# Surrogate-model predictions for real and hypothetical materials (not simulated directly)

Within ML-DFT-r2SCAN, trigonal MgGeWO6 (P-31c) is found to have an electron effective mass in the ab plane of 0.70 m0.